These notes report only estimates from a machine-learned model of what the named methods would give, not calculations or measurements. Some random noise has been added.

In this work, the defect binding energy (pair and separate parts all uncharged, positive means bound) for Te at a site normally held by Ge with the Au_Ge substitutional defect as its nearest neighbour in Ge (Fd-3m) at the surrogate HSE06 level is about 1.95 eV.
Note on Sc3RuC4 (relaxed from COD 4302610) on Si(110) with Zn on the Si sublattice at the interface (remark: an idealized interface): interface segregation energy (lowest-energy interface site minus semiconductor bulk site) with surrogate r2SCAN is -1.45 eV.
Entry for one Zn atom in an interstitial position and an interstitial W atom side by side in ZnTe (F-43m): surrogate HSE06 pair binding energy (energy of the isolated neutral defects minus that of the neutral pair) = 1.21 eV.
Surrogate HSE06 complex binding energy (sum of the two neutral formation energies minus that of the neutral pair) for a defect pair in monolayer WSe2 with the Bi_Se substitutional defect next to a single W adatom: 0.6 eV.
With the surrogate r2SCAN functional, the work of adhesion (energy per area to part the interface into relaxed surfaces, leaving the impurity where the energy is lower) for the Ga(010)/4H-type SiC(11-20) interface after the addition of Mn at a dose of 1.9e14 cm^-2 (remark: not checked against measurements) works out to 1.8 J/m2.
The surrogate HSE06 prediction for the pair binding strength (energy by which the neutral pair lies below its separate neutral constituents) of the S-on-O substitution with an interstitial vanadium atom as its nearest neighbour in anatase TiO2 is about 0.3 eV.
